{"compound": "Na₂FeSi", "space_group": "P3̄m1", "method": "ML-DFT (r2SCAN)", "bulk modulus B [GPa]": 26.4}
{"compound": "CoInS₂", "space_group": "Cc", "method": "ML-DFT (r2SCAN)", "bulk modulus B [GPa]": 40.5}